A (110) slab of O12Ti3W2 in Pbcn, no. 60 was studied in ML-r2SCAN+U+rVV10, where its E_vac − E_VBM equals 8.32 eV.